Surrogate-model predictions

| compound | method | remark | work of separation [J/m^2] |
|---|---|---|---|
| In4Sn3O12(100) [P-1]/zinc sulfide (110) [F-43m] stack | surrogate r2SCAN+rVV10 | - | 0.85 |
| FeNi3(110) [Pm-3m]/Ca3VN3(010) [Cmcm] stack | surrogate r2SCAN+rVV10 | this method failed a lab check: work of separation | 1.4 |